crystal & symmetry & theory & remark & result \\
\hline
LaYPd5Si2 & P4/mmm, No. 123 & ML-r2SCAN meta-GGA & - & modulus of elasticity in shear 46.9 GPa \\
Ta3MnPd3Au2 & P-43n, No. 218 & ML-r2SCAN meta-GGA & - & Drude plasma frequency 2.85 eV \\
amorphous Sb42In7Se51 & - & ML-r2SCAN+rVV10 & a learned potential made the glass & elastic modulus 23.6 GPa \\
Zn12RuV7O32 & P1, No. 1 & ML-r2SCAN meta-GGA & - & formation energy from the elements -2.01 eV per atom \\